compound & symmetry & system & method & remark & result \\
\hline
HfS3(001) on top of Ca2Al2O5(010) & - & - & ML-r2SCAN+rVV10 & this method failed a lab check & interfacial work of separation 0.40 J/m^2 \\
rhombohedral MgCO3 & R-3c, #167 & H at an interstitial site (H_i) & ML-r2SCAN with HSE06 band edges & further charges may be stable & acceptor level (0/−) above Ev 4.45 eV \\
tetragonal AcLaNb3V3O18 & I-4, #82 & - & ML-r2SCAN+U & without LO-TO splitting & highest optical phonon frequency at Γ 949 cm⁻¹ \\
Sc2O2S & P63/mmc & - & ML-DFT (r2SCAN) & - & high-frequency relative permittivity 5.70 \\
In2Cu2Sb2Se5 & P-1 & - & ML-r2SCAN+rVV10 & - & CBM effective mass 0.40 mₑ \\
Tb2W2Te15 & R-3m & - & ML-DFT (r2SCAN) & - & shear modulus μ 12.3 GPa \\
amorphous Sb41As34Te25 & - & - & ML-DFT (r2SCAN) & a learned potential made the glass & low-frequency dielectric constant 39.6 \\
a-ZrO2-La2O3-HfO2 (molar ratio 58.3:14.3:27.4) & - & - & ML-DFT (r2SCAN) & a learned potential made the glass & low-frequency dielectric constant 23.2 \\
Mg4SiSbTe6 & P21/c & interstitial H & ML-DD-RSH-CAM & further charges may be stable & acceptor level (0/−) above Ev 0.63 eV \\
cubic In2MoN4 & Fd-3m, #227 & In self-interstitial (In_i) & an ML model of the study of a defect (r2SCAN, against HSE06's band edges) & further charges may be stable & defect formation energy E_f (EF at midgap, most favorable chemical potentials) 3.35 eV \\
crystalline Hf on an amorphous HfSiO4 substrate & - & - & ML-DFT (r2SCAN) & a learned potential made the glass; this method failed a lab check & effective workfunction Φ_eff 3.88 eV \\
amorphous Sr0.8Fe0.2O1.1/4H-SiC & - & - & ML-r2SCAN with hybrid band edges & a learned potential made the glass; this method failed a lab check & electron injection barrier -0.42 eV \\
monoclinic LiNi4CoO6 & C2/m, #12 & - & ML-r2SCAN+rVV10 & - & mh 2.81 mₑ \\
film of Au(111) on Na4OI2(001) & - & - & ML-r2SCAN+rVV10 with HSE06 band edges & this method failed a lab check & electron Schottky barrier 2.29 eV \\
Sr0.5Pb0.5HfO3–Ba0.5Pb0.5Sn0.25Ti0.75O3 heterointerface on a (001) BaSnO3 substrate & - & - & an ML model of a dielectric-dependent hybrid + spin-orbit coupling & this method failed a lab check & electron barrier from Sr0.5Pb0.5HfO3 into Ba0.5Pb0.5Sn0.25Ti0.75O3 -1.77 eV \\
rhombohedral K4MgF6 & R-3c, #167 & - & ML-r2SCAN+rVV10 & - & shear modulus μ 21.7 GPa \\
Zn12As7S2 & P4/mbm & - & ML-DFT (PBEsol) & - & formation energy per atom -0.20 eV/atom \\
amorphous Zn65Ge18Fe17 oxide & - & - & ML-r2SCAN+rVV10 & a learned potential made the glass & mass density 5.24 g/cm³ \\
orthorhombic Sr3GaAs3 & Cmce, #64 & - & ML-DFT (r2SCAN) & - & formation energy per atom -1.22 eV/atom \\
triclinic Si2H6BiCl9OS & P-1, #2 & - & ML-r2SCAN+rVV10 & - & B0 10.7 GPa \\
rhombohedral Li4Y3CrO8 & R-3m, #166 & - & ML-r2SCAN+U & - & formation energy per atom -2.97 eV/atom \\
CsIn(HPO4)2 & P21/c & In migration by the interstitial mechanism, charge: 3, path: the easiest & ML-HSE06 on a learned potential's paths & - & migration energy barrier 0.86 eV \\
a-Si0.83Y0.17O1.42N0.33 & - & - & ML-DFT (r2SCAN) & a learned potential made the glass & estimated band gap (tail states included) 3.82 eV \\
monoclinic SrCu4W3O15 & C2/c, #15 & - & ML-r2SCAN+U & - & CBM effective mass 4.5 mₑ \\